hexagonal VB2(10-12) deposited on orthorhombic SrZrO3(101) by ML-r²SCAN+rVV10 (remark: this method failed a lab check) -> work of separation 2.40 J/m²
P6/mmm AlB2(10-11) on I-42d CdSiAs2(110) by ML-r²SCAN+rVV10 (remark: this method failed a lab check) -> work of separation 1.14 J/m²
rhombohedral CuAlO2(01-12) deposited on cubic SrZrO3(100), fit 2 by ML-r²SCAN+rVV10 (remark: this method failed a lab check) -> work of separation 1.48 J/m²
cubic LuMg(100) deposited on cubic InP(110) by ML-r²SCAN+rVV10 (remark: this method failed a lab check) -> work of separation 2.75 J/m²